Estimates from a network trained on simulations for possibly hypothetical materials (not first-principles results):

* (010) MnYSiO5 surface [Pnnm]: ML-r²SCAN VBM depth below vacuum 6.61 eV